Machine-learning estimates for known or invented materials:

formula; space group; functional; unscreened plasma frequency [eV]
Ni7IrRh4; Immm; ML-r²SCAN; 5.18